According to ML-r2SCAN with HSE06's shift, melt-quenched amorphous Te0.75Ga0.16Se0.05Sb0.04 (remark: a learned potential made the glass; this method failed a lab check) has an estimated optical band gap E_g from the Tauc plot of 0.63 eV. According to ML-r2SCAN with HSE06's shift, melt-quenched amorphous Hf0.42Zr0.31Si0.27O2 (remark: a learned potential made the glass; this method failed a lab check) has an estimated optical band gap E_g from the Tauc plot of 5.47 eV. At the ML-r2SCAN with HSE06's shift level, melt-quenched amorphous Bi0.59Nb0.28Ga0.07Al0.06O1.78 (remark: a learned potential made the glass; this method failed a lab check) shows an estimated optical band gap E_g from the Tauc plot of 3.64 eV. At the ML-r2SCAN with HSE06's shift level, melt-quenched amorphous S0.41Ti0.32Te0.27 (remark: a learned potential made the glass; this method failed a lab check) shows an estimated optical band gap E_g from the Tauc plot of 1.40 eV.